Calculated results with some random noise added

HfO2 (Pca21), Ti on Hf's site next to a vacancy of Hf | approximate HSE06 (remark: Ti_Hf–v_Hf(-4) may not be converged; Ti_Hf–v_Hf can rearrange into a lower defect; v_Hf(-4) may not be converged; v_Hf can rearrange into a lower defect) | E_bind (E_F at midgap, isolated defects minus complex) 0.28 eV